ML-r2SCAN with HSE06 band edges gives Ti on Al's site in AlN (Fm-3m) (remark: further charges may be stable) a (+/0) thermodynamic transition level above the valence band edge of 2.78 eV.